# Learned estimates of DFT results for possibly hypothetical materials (not first-principles results)

Q: What does ML-HSE06 hybrid DFT give for an Y2Sr2S5(001) slab in P21/m, monoclinic (from the bulk band edges)?
A: The ionization energy is 5.21 eV.

Task: estimate the ML-HSE06 hybrid DFT result for an AgNiS2O8(-111) slab in P-1, triclinic (from the bulk band edges).
Answer: ionization energy 8.82 eV